Estimates for ideal, clean interfaces

formula & functional & remark & result \\
\hline
tetragonal CoPt (001) on a t-ZrO$_2$ (101) substrate & ML-r2SCAN+rVV10 & this method failed a lab check: work of separation & separation work 1.8 J/m^2 \\
VB (101) (CrB type) covered by Ca (001) & ML-r2SCAN+rVV10 & this method has passed no lab check, and failed one on pairs that react & ideal work of separation (W$_{sep}$) 2.2 J/m^2 \\
cubic Sc$_3$InN (110) on a tetragonal TaMoN (001) substrate & ML-r2SCAN+rVV10 & - & separation work 1.8 J/m^2 \\
P63/mmc NbSe2(0001) on Fd-3m Ti2C(110) & ML-r2SCAN+rVV10 & - & separation work 2.7 J/m^2 \\
cubic YZn (110) on a hexagonal AlB$_2$ (0001) substrate & ML-r2SCAN+rVV10 & - & separation work 3.2 J/m^2 \\
tetragonal NiSi$_3$P$_4$ (102) on a M-LiTa$_3$O$_8$ (110) substrate & ML-r2SCAN+rVV10 & - & separation work 0.4 J/m^2 \\
orthorhombic Sr$_3$As$_4$ (010) on a trigonal SrMg$_2$Bi$_2$ (10-11) substrate & ML-r2SCAN+rVV10 & - & separation work 0.6 J/m^2 \\
orthorhombic Pd$_7$Se$_4$ (010) on a hexagonal Ti (10-11) substrate & ML-r2SCAN+rVV10 & - & separation work 4.5 J/m^2 \\
Pnnm CrB4(001) on Fm-3m Pt(111) & ML-r2SCAN+rVV10 & - & separation work 4.6 J/m^2 \\
cubic LaSb (100) on a tetragonal AlInP$_2$ (001) [zincblende (100)] substrate & ML-r2SCAN+rVV10 & this method failed a lab check: work of separation & separation work 0.9 J/m^2 \\
Pm-3m MgAu(111) on Fm-3m Ni(100) & ML-r2SCAN+rVV10 & - & separation work 3 J/m^2 \\
P41212 MgAs4(100) on Fm-3m LiBr(100) & ML-r2SCAN+rVV10 & - & separation work 0.2 J/m^2 \\
cubic CoSi$_2$ (111) on a tetragonal TaO$_2$ (100) substrate & ML-r2SCAN+rVV10 & - & separation work 1.3 J/m^2 \\
cubic ZnTe (110) on a rhombohedral CuInO$_2$ (01-12) substrate & ML-r2SCAN+rVV10 & - & separation work 0.8 J/m^2 \\
trigonal SrMg$_2$As$_2$ (0001) on a yellow TlI (010) substrate & ML-r2SCAN+rVV10 & - & separation work 0.4 J/m^2 \\
WC-type ZrTe (10-11) on a hexagonal Li$_3$P (0001) substrate & ML-r2SCAN+rVV10 & this method failed a lab check: work of separation & separation work 1 J/m^2 \\
rhombohedral PdCoO$_2$ (0001) on a tetragonal SnO$_2$ (101) substrate & ML-r2SCAN+rVV10 & this method failed a lab check: work of separation & separation work 3.2 J/m^2 \\
orthorhombic MoGe$_2$ (100) on a cubic YZn (100) substrate & ML-r2SCAN+rVV10 & - & separation work 3.4 J/m^2 \\
hexagonal Hf$_2$S (0001) on a tetragonal CdSnAs$_2$ (100) substrate & ML-r2SCAN+rVV10 & this method failed a lab check: work of separation & separation work 2.5 J/m^2 \\
cubic Cu$_3$Au (111) on a cubic CsH (100) substrate & ML-r2SCAN+rVV10 & this method failed a lab check: work of separation & separation work 0.9 J/m^2 \\
cubic LuRh$_2$ (111) on a cubic Mg$_2$Ge (111) substrate & ML-r2SCAN+rVV10 & this method failed a lab check: work of separation & separation work 2.3 J/m^2 \\
hexagonal Ti$_2$AlC (0001) on a cubic CoAl$_2$O$_4$ (111) substrate & ML-r2SCAN+rVV10 & this method failed a lab check: work of separation & separation work 2.6 J/m^2 \\
cubic Co$_2$MnSi (111) on a trigonal HfSe$_2$ (0001) substrate & ML-r2SCAN+rVV10 & this method failed a lab check: work of separation & separation work 1.6 J/m^2 \\
orthorhombic CuSbS$_2$ (001) on a hexagonal CdSe (10-10) substrate & ML-r2SCAN+rVV10 & - & separation work 0.4 J/m^2 \\